Estimated by a model fitted to DFT

formula & symmetry & case & theory & remark & result \\
\hline
alpha-quartz SiO$_2$ & - & substitutional As impurity at the Si site next to Na at an interstitial site & ML-estimated HSE06 & shallow levels aren't counted & trap depth E$_c$ − E$_t$ (2+/+) 4.92 eV \\
monoclinic HfO$_2$ & P2$_1$/c & substitutional Ca impurity at the Hf site next to a substitutional Te impurity at the O site & estimated HSE06 & shallow levels aren't counted & trap depth E$_c$ − E$_t$ (0/2−) 3.04 eV \\
cuprite Cu$_2$O & - & substitutional Re impurity at the Cu site next to H at an interstitial site & ML-predicted HSE06 & shallow levels aren't counted & trap depth E$_c$ − E$_t$ (+/0) 0.52 eV \\
monoclinic ZrO$_2$ & - & substitutional P impurity at the O site next to a substitutional Si impurity at the Zr site & ML-estimated HSE06 & shallow levels aren't counted & trap depth E$_c$ − E$_t$ (3+/−) 2.38 eV \\
sapphire (Al$_2$O$_3$) & - & substitutional Nb impurity at the Al site next to C at an interstitial site & ML-predicted HSE06 & shallow levels aren't counted & trap depth E$_c$ − E$_t$ (+/0) 3.97 eV \\
zinc-blende AlAs & F$\bar{4}$3m & substitutional Ba impurity at the Al site next to a substitutional O impurity at the As site & ML-predicted HSE06 & shallow levels aren't counted & trap depth E$_c$ − E$_t$ (−/2−) 0.28 eV \\
beta-Si$_3$N$_4$ & P6$_3$/m & Be at an interstitial site next to H at an interstitial site & ML-predicted HSE06 & shallow levels aren't counted & trap depth E$_c$ − E$_t$ (+/−) 1.3 eV \\
rhombohedral perovskite LaAlO$_3$ & - & substitutional Ga impurity at the La site next to a substitutional Nb impurity at the La site & ML-predicted HSE06 & shallow levels aren't counted & trap depth E$_c$ − E$_t$ (2−/3−) 0.17 eV \\
zinc-blende GaP & F-43m & As on P's site next to a vacancy of P & ML-HSE06 & shallow levels aren't counted & trap depth E$_c$ − E$_t$ (−/3−) 0.19 eV \\
tetragonal SrTiO$_3$ & - & substitutional La impurity at the Sr site next to a substitutional Re impurity at the Sr site & ML-estimated HSE06 & shallow levels aren't counted & trap depth E$_c$ − E$_t$ (3+/2+) 0.73 eV \\
beta-Ga2O3 & C2/m & Si on Ga's site next to interstitial N & ML-estimated HSE06 & shallow levels aren't counted & trap depth E$_c$ − E$_t$ (+/0) 1.91 eV \\
wurtzite AlN & P63mc & Mn on Al's site next to a vacancy of Al & ML-predicted HSE06 & shallow levels aren't counted & trap depth E$_c$ − E$_t$ (2−/3−) 2.56 eV \\
zinc-blende GaAs & - & substitutional F impurity at the As site next to H at an interstitial site & estimated HSE06 & shallow levels aren't counted & trap depth E$_c$ − E$_t$ (+/−) 0.22 eV \\
Ge-I & - & F at an interstitial site next to Mn at an interstitial site & surrogate HSE06 & shallow levels aren't counted & trap depth E$_c$ − E$_t$ (+/0) 0.3 eV \\
4H-SiC & - & substitutional Au impurity at the Si site next to F at an interstitial site & ML-predicted HSE06 & shallow levels aren't counted & trap depth E$_c$ − E$_t$ (−/2−) 1.51 eV \\
wurtzite ZnO & P63mc & vacancy of Zn next to interstitial F & ML-predicted HSE06 & shallow levels aren't counted & trap depth E$_c$ − E$_t$ (−/2−) 0.76 eV \\
hafnon (HfSiO$_4$) & - & substitutional Be impurity at the Si site next to Ni at an interstitial site & surrogate HSE06 & shallow levels aren't counted & trap depth E$_c$ − E$_t$ (+/0) 5.51 eV \\
cubic Y$_2$O$_3$ & Ia$\bar{3}$ & substitutional C impurity at the O site next to a substitutional Li impurity at the Y site & ML-HSE06 & shallow levels aren't counted & trap depth E$_c$ − E$_t$ (2+/0) 2.15 eV \\
HfZrO4 & Pc & Cu on Zr's site next to Mg on Zr's site, an ordered alloy & ML-predicted HSE06 & shallow levels aren't counted & trap depth E$_c$ − E$_t$ (+/0) 4.98 eV \\
diamond (C) & - & substitutional Mg impurity next to a substitutional Se impurity & surrogate HSE06 & shallow levels aren't counted & trap depth E$_c$ − E$_t$ (0/−) 0.54 eV \\
InGaZnO$_4$ & P2/m & substitutional Hf impurity at the Ga site next to a substitutional Re impurity at the Zn site, ordered alloy structure & ML-HSE06 & shallow levels aren't counted & trap depth E$_c$ − E$_t$ (5+/4+) 2.31 eV \\
h-BN & - & N monovacancy next to Na at an interstitial site & ML-HSE06 & shallow levels aren't counted & trap depth E$_c$ − E$_t$ (−/2−) 0.16 eV \\
2H-WSe2 & P63/mmc & Ge on W's site next to N on Se's site & estimated HSE06 & shallow levels aren't counted & trap depth E$_c$ − E$_t$ (2−/3−) 0.22 eV \\
cubic BAs & - & As antisite on the B site next to vanadium at an interstitial site & ML-predicted HSE06 & shallow levels aren't counted & trap depth E$_c$ − E$_t$ (3+/2+) 1.8 eV \\
rutile SnO$_2$ & P4$_2$/mnm & substitutional Cl impurity at the O site next to a substitutional Y impurity at the Sn site & estimated HSE06 & shallow levels aren't counted & trap depth E$_c$ − E$_t$ (3+/+) 2.56 eV \\
wurtzite GaN & P63mc & C on N's site next to Ca on Ga's site & ML-estimated HSE06 & shallow levels aren't counted & trap depth E$_c$ − E$_t$ (4+/2+) 2.58 eV \\
ZrSiO$_4$ & I4$_1$/amd & substitutional F impurity at the O site next to a substitutional Y impurity at the Zr site & estimated HSE06 & shallow levels aren't counted & trap depth E$_c$ − E$_t$ (0/2−) 0.66 eV \\
sphalerite ZnTe & - & substitutional Ga impurity at the Zn site next to a substitutional Y impurity at the Zn site & ML-predicted HSE06 & shallow levels aren't counted & trap depth E$_c$ − E$_t$ (2+/0) 0.49 eV \\
hexagonal GeO$_2$ & - & substitutional Ba impurity at the Ge site next to Mn at an interstitial site & surrogate HSE06 & shallow levels aren't counted & trap depth E$_c$ − E$_t$ (0/−) 1.58 eV \\
ceria (CeO$_2$) & Fm$\bar{3}$m & substitutional B impurity at the Ce site next to a substitutional Mg impurity at the Ce site & surrogate HSE06 & shallow levels aren't counted & trap depth E$_c$ − E$_t$ (+/0) 2.53 eV \\